Values estimated by a neural network for possibly hypothetical materials (not calculations)

crystal & symmetry & method & energy separation to the next conduction band of the same spin [eV] \\
\hline
Ni$_2$Ba(PO$_4$)$_2$ & R-3m & ML-r²SCAN & 0.0 \\
Sr$_5$Li$_3$Ag$_2$Mo$_5$Cl$_{12}$F$_{18}$ & P-1 & ML-r2SCAN+U & 0.2 \\
CsUAlAg$_6$Se$_3$S$_4$ & Cmcm & ML-r2SCAN+rVV10 & 0.0 \\
LaCr$_4$FeAgSe$_5$S$_5$ & Cm & ML-r²SCAN & 0.0 \\
Sr$_2$PuSc$_3$MnAs$_9$S$_{23}$ & P1 & ML-r2SCAN+rVV10 & 0.1 \\
Ga2OsSO7 & C2/c & ML-r²SCAN & 0.1 \\
Mn$_2$Fe$_2$O$_7$ & P2$_1$/c & ML-r2SCAN+U & 0.0 \\
Mn3VO8 & Cmc21 & ML-r2SCAN+U & 0.0 \\
Cu$_2$AgCrF$_8$ & Cmmm & ML-r2SCAN+U & 0.3 \\
Na2La2US6 & C2/m & ML-r2SCAN+rVV10 & 0.1 \\
KGdCu$_2$Cl$_8$ & P-1 & ML-r2SCAN+U & 0.1 \\
InV$_3$O$_8$ & P2$_1$/m & ML-r²SCAN & 0.0 \\
Mg$_2$FeV$_2$O$_8$ & C2/c & ML-r2SCAN+U & 0.0 \\
MnC10O2Cl8H8 & P-1 & ML-r2SCAN+rVV10 & 0.1 \\
ScCrWO6 & P-31c & ML-r2SCAN+U & 0.0 \\
Na3MnFe4BiO11 & C2/m & ML-r2SCAN+U & 0.1 \\